Approximate values: calculated results with some random noise added.

According to approximate r2SCAN+rVV10 with HSE06 band edges, the conduction offset (film less substrate) for rhombohedral Sr3V2O8 (0001)/rhombohedral Ga2O3 (01-12) equals 0.36 eV.
Question: For hexagonal CdS (11-20)/orthorhombic Ag2SiO3 (001), what is the conduction offset (film less substrate) in approximate r2SCAN+rVV10 with HSE06 band edges? Answer: about 0.0 eV.
With the approximate r2SCAN+rVV10 with HSE06 band edges functional, the conduction offset (film less substrate) for rhombohedral BaSnF6 (01-12)/cubic TiCoSb (110) works out to 0.9 eV.
Going by approximate r2SCAN+rVV10 with HSE06 band edges, the conduction offset (film less substrate) for orthorhombic ZrO2 (100)/cubic SnTe (100) should be about 1.08 eV.
Density functional theory with approximate r2SCAN+rVV10 with HSE06 band edges puts the conduction offset (film less substrate) for trigonal Se (10-10)/tetragonal LaSF (001) at about 0.7 eV.
The short answer is that the approximate r2SCAN+rVV10 with HSE06 band edges conduction offset (film less substrate) for monoclinic In2Ge2O7 (110)/cubic AlSb (110) is -0.5 eV.
We consider tetragonal ZrO2 (001)/orthorhombic Sr3Sn2O7 (100), for which the approximate r2SCAN+rVV10 with HSE06 band edges conduction offset (film less substrate) is about 0.3 eV.
Our approximate r2SCAN+rVV10 with HSE06 band edges estimate of the conduction offset (film less substrate) for orthorhombic GeSe (100)/hexagonal MoSe2 (0001) is about 0.48 eV.
With exchange and correlation described by approximate r2SCAN+rVV10 with HSE06 band edges, the conduction offset (film less substrate) for Pnma MoO3(100) on Cmc21 Bi2SiO5(100) is -2.86 eV.
As for Fm-3m Mg2Si(110) on P212121 Ag2SiO3(011), the conduction offset (film less substrate) with approximate r2SCAN+rVV10 with HSE06 band edges comes out at about 0.07 eV.
Turning to cubic Y2Ti2O7 (110)/cubic CdS (110), the approximate r2SCAN+rVV10 with HSE06 band edges conduction offset (film less substrate) amounts to 1.1 eV.
Note on trigonal MgBr2 (0001)/trigonal Te (10-10): conduction offset (film less substrate) with approximate r2SCAN+rVV10 with HSE06 band edges is 2.22 eV.
For a system consisting of monoclinic ZrS3 (001)/cubic Dy2O3 (110) (remark: 4f levels left out), the approximate r2SCAN+rVV10 with HSE06 band edges conduction offset (film less substrate) is about -4.45 eV.
In the case of tetragonal BaSrTi2O6 (110) [perovskite (100)]/rhombohedral BiI3 (01-12), the conduction offset (film less substrate) from approximate r2SCAN+rVV10 with HSE06 band edges is -0.3 eV.
The conduction offset (film less substrate) obtained with approximate r2SCAN+rVV10 with HSE06 band edges for Pm-3m ScF3(100) on Fm-3m CoO(100) is -0.67 eV.
Note that the approximate r2SCAN+rVV10 with HSE06 band edges conduction offset (film less substrate) for P63/mmc ScAl3C3(10-12) on F-43m BP(110) is about -1.30 eV.
The approximate r2SCAN+rVV10 with HSE06 band edges conduction offset (film less substrate) for hexagonal MoTe2 (0001)/orthorhombic SnS (100) is about -0.40 eV.
